| formula | functional | interface energy E_int [J/m^2] |
|---|---|---|
| Ta on SiGe(110) | ML-r²SCAN | 0.37 |